| Crystal | Method | Remark | Valence offset (film less substrate) [eV] |
|---|---|---|---|
| Fm-3m CaSe(100) on P43212 ZnP2(001) | ML-r²SCAN+rVV10 with HSE06 band edges | - | -0.52 |
| tetragonal AlGaAs₂(001) [zincblende (100)]/GaSe(0001) [P6₃/mmc] heterojunction | ML-r²SCAN+rVV10 with HSE06 band edges | - | 0.89 |
| orthorhombic BaPbO₃(121)/γ-Bi₂MoO₆(100) heterojunction, fit 2 | ML-r²SCAN+rVV10 with HSE06 band edges | - | 0.20 |
| orthorhombic Na₂PtO₂(010)/cubic BaZrO₃(100) heterojunction | ML-r²SCAN+rVV10 with HSE06 band edges | - | 1.75 |
| orthorhombic Ag₂SO₄(011)/tetragonal Cu₂CdSnS₄(001) heterojunction | ML-r²SCAN+rVV10 with HSE06 band edges | - | -0.96 |
| hexagonal MoS₂(0001)/orthorhombic PdF₄(110) heterojunction, fit 2 | ML-r²SCAN+rVV10 with HSE06 band edges | - | 1.81 |
| tetragonal Sr₂TiO₄(001)/hexagonal InN(112̄0) heterojunction | ML-r²SCAN+rVV10 with HSE06 band edges | - | -1.64 |
| monoclinic MgV₂O₆(001)/half-Heusler HoAuSn(110) heterojunction | ML-r²SCAN+rVV10 with HSE06 band edges | 4f levels left out | -3.60 |